To the reader: each result here is what a machine-learned model estimates the named functional would give, not a calculation or measurement. Some random noise has been added.

The ML-estimated r²SCAN+rVV10 relaxed work of separation (impurity left on the energetically preferred surface) for Ag(001) on C49-type TiSi₂(111) with boron at a dose of 6.8e14 cm^-2 where the two meet (remark: this method has passed no lab check, and failed one on pairs that react) is about 1.5 J/m2.
Density functional theory with ML-estimated HSE06 puts the binding energy (positive if they attract) (between neutral defects) for the (C_{i}–Ga_{Ge}) defect complex in tetragonal germanium(IV) oxide at about 2.0 eV.
The interstitial binding energy (relative to the existing neutral cluster and a distant neutral interstitial, positive if bound) that ML-estimated HSE06 assigns to interstitial titanium bound to a vacancy whose nearest neighbours include two Sb in Ge is 2.5 eV.
In this work, the interfacial segregation energy for the YGa₆/Si(100) interface with the aluminum-on-Si substitution (remark: an idealized interface) at the ML-estimated r2SCAN level is -1.21 eV.
For reference, the ML-estimated HSE06 E_bind (positive means attraction) for neutral pair from neutral constituents for a complex of a S atom occupying an O lattice site and a Cl atom occupying an O lattice site (S_O–Cl_O) in hafnon (HfSiO4) is -0.03 eV.
With the ML-estimated HSE06 functional, the binding energy of the complex for neutral defects (isolated defects minus complex) for the Zr-N pair (Zr$_\text{i}$–N$_\text{i}$) in zinc-blende boron monoarsenide works out to about 2.85 eV.
According to ML-estimated HSE06, the binding energy (neutral defects, positive = bound) for Au on Ge's site next to Cr on Ge's site in zinc-blende SiGe (F-43m, an ordered alloy) equals about 0.6 eV.
Result for interstitial Na next to interstitial Zn in cubic Sc2O3 (Ia-3), ML-estimated HSE06 level, binding energy Eb (neutral pair from neutral constituents, isolated defects minus complex): 0.34 eV.
The value we adopt for the ML-estimated HSE06 binding energy of the complex (energy cost of separating the pair) for neutral defects of a vacancy of Ce next to interstitial Ni in ceria (CeO2) (Fm-3m) is 5.1 eV.
